A fitted model's guesses for real and hypothetical materials (not first-principles results):

According to ML-r2SCAN+rVV10 with HSE06 band edges, P-3m1 Pd3P2S8(0001) on P3221 SiO2(10-11), fit 2 has a valence band offset E_v(film) − E_v(substrate) of 2.8 eV.
At the ML-r2SCAN+rVV10 with HSE06 band edges level, Fm-3m CaF2(111) on Cmcm SnSe(010) shows a valence band offset E_v(film) − E_v(substrate) of -5.5 eV.
According to ML-r2SCAN+rVV10 with HSE06 band edges, PbFCl-type NdSF(001) deposited on tetragonal cadmium germanium arsenide (101) (remark: 4f levels left out) has a valence band offset E_v(film) − E_v(substrate) of -2.0 eV.
According to ML-r2SCAN+rVV10 with HSE06 band edges, C2/m Sc2Si2O7(010) on R-3m RbTmS2(0001) (remark: 4f levels left out) has a valence band offset E_v(film) − E_v(substrate) of -2.6 eV.
According to ML-r2SCAN+rVV10 with HSE06 band edges, monoclinic AlGa3N4(010) [wurtzite (11-20)] deposited on tetragonal barium calcium tungstate (001) has a valence band offset E_v(film) − E_v(substrate) of 1.4 eV.
According to ML-r2SCAN+rVV10 with HSE06 band edges, hexagonal lanthanum fluoride selenide (0001) deposited on rhombohedral bismuth selenide (0001) has a valence band offset E_v(film) − E_v(substrate) of 0.8 eV.
At the ML-r2SCAN+rVV10 with HSE06 band edges level, pyrochlore lanthanum zirconate (110) deposited on orthorhombic MgTe2O5(110), fit 2 shows a valence band offset E_v(film) − E_v(substrate) of -1.2 eV.
At the ML-r2SCAN+rVV10 with HSE06 band edges level, cubic lutetium oxide (110) deposited on hexagonal zinc oxide (10-10) shows a valence band offset E_v(film) − E_v(substrate) of -0.4 eV.
According to ML-r2SCAN+rVV10 with HSE06 band edges, rhombohedral magnesium titanate (0001) deposited on cubic copper(I) iodide (111)A, fit 3 has a valence band offset E_v(film) − E_v(substrate) of -2.9 eV.
According to ML-r2SCAN+rVV10 with HSE06 band edges, P-31m SrSb2O6(10-12) on Pnnm FeAs2(101) has a valence band offset E_v(film) − E_v(substrate) of -3.4 eV.
According to ML-r2SCAN+rVV10 with HSE06 band edges, R-3m B6As(10-11) on I4/mmm Sr2TiO4(001) has a valence band offset E_v(film) − E_v(substrate) of 1.2 eV.
According to ML-r2SCAN+rVV10 with HSE06 band edges, orthorhombic yttrium borate (100) deposited on ferroelectric orthorhombic zirconia(210) has a valence band offset E_v(film) − E_v(substrate) of -0.2 eV.
At the ML-r2SCAN+rVV10 with HSE06 band edges level, cubic zinc selenide (110) deposited on triclinic HZO(001) [baddeleyite (001)] shows a valence band offset E_v(film) − E_v(substrate) of 2.3 eV.
According to ML-r2SCAN+rVV10 with HSE06 band edges, tetragonal bismuth oxyselenide (101) deposited on zinc-blende beryllium telluride (110) has a valence band offset E_v(film) − E_v(substrate) of -0.5 eV.
According to ML-r2SCAN+rVV10 with HSE06 band edges, F-43m AlAs(110) on Fd-3m ZnGa2O4(100) has a valence band offset E_v(film) − E_v(substrate) of 3.1 eV.
According to ML-r2SCAN+rVV10 with HSE06 band edges, cubic strontium oxide (100) deposited on cubic Mg3NF3(100), fit 2 has a valence band offset E_v(film) − E_v(substrate) of -0.4 eV.
According to ML-r2SCAN+rVV10 with HSE06 band edges, tetragonal BaHfN2(001) deposited on CaFe2O4-type strontium indate (001) has a valence band offset E_v(film) − E_v(substrate) of 2.7 eV.
At the ML-r2SCAN+rVV10 with HSE06 band edges level, tetragonal zinc germanium arsenide (100) deposited on monoclinic Bi2Se3O10(110) shows a valence band offset E_v(film) − E_v(substrate) of 3.4 eV.
At the ML-r2SCAN+rVV10 with HSE06 band edges level, P63mc GaN(11-20) on P4/nmm ThOTe(001) shows a valence band offset E_v(film) − E_v(substrate) of -0.7 eV.
At the ML-r2SCAN+rVV10 with HSE06 band edges level, orthorhombic lanthanum yttrium oxide (110) deposited on orthorhombic nickel ferrite (011) [spinel (111)], fit 3 shows a valence band offset E_v(film) − E_v(substrate) of -0.9 eV.
At the ML-r2SCAN+rVV10 with HSE06 band edges level, tetragonal rubidium azide (112) deposited on cubic gallium arsenide (110) shows a valence band offset E_v(film) − E_v(substrate) of -2.6 eV.
According to ML-r2SCAN+rVV10 with HSE06 band edges, cubic iron monosilicide (110) deposited on anti-Ruddlesden-Popper Ca4P2O(001), fit 2 has a valence band offset E_v(film) − E_v(substrate) of 0.6 eV.
According to ML-r2SCAN+rVV10 with HSE06 band edges, cubic lead sulfide (100) deposited on tetragonal copper gallium diselenide (101) has a valence band offset E_v(film) − E_v(substrate) of 0.3 eV.
According to ML-r2SCAN+rVV10 with HSE06 band edges, cubic lithium bromide (110) deposited on rhombohedral aluminum fluoride (10-14) has a valence band offset E_v(film) − E_v(substrate) of 4.8 eV.